Surrogate-model predictions for possibly hypothetical materials (not first-principles results)

When MnZn4 [Im-3m] is calculated with ML-r2SCAN, the density ρ is 6.75 g cm⁻³.
We ran ML-r2SCAN on BrGa12Nd2Ni2Sn [P2_1/m] and found that its density ρ is 6.87 g cm⁻³.
When HgMg15S16 [Im-3m] is calculated with ML-r2SCANh, the density ρ is 3.21 g cm⁻³.
We ran ML-r2SCAN on lithium calcium aluminium fluoride [P31m] and found that its density ρ is 2.98 g cm⁻³.
When AcK2LaO4 [P-1] is calculated with ML-r2SCAN, the density ρ is 5.39 g cm⁻³.
When Al2In2Pd [C2/m] is calculated with ML-r2SCAN, the density ρ is 6.47 g cm⁻³.
When Ga8Ir5K2Mg2 [P-3m1] is calculated with ML-r2SCAN+rVV10, the density ρ is 8.01 g cm⁻³.
We ran ML-r2SCAN on BaMg2Zn6 [Immm] and found that its density ρ is 5.09 g cm⁻³.